Q: What does ML-r2SCAN+rVV10 with HSE06 band edges give for Fm-3m K2SnCl6(110) on R-3c LaAlO3(01-12)?
A: The Ev(K2SnCl6) - Ev(LaAlO3) is -1.9 eV.

Task: estimate the ML-r2SCAN+U+rVV10 and HSE06 result for Sr2SeBr2 (R-3m).
Answer: electronic contribution to the dielectric constant 3.5